Crystal & Symmetry & Functional & Formation energy from the elements [eV/atom] \\
\hline
tetragonal Sr2Pr2AlGaO8 & No. 86 & ML-r²SCANh & -3.19 \\
monoclinic Pd5Au5Zn2 & No. 12 & ML-DFT-r2SCAN & -0.26 \\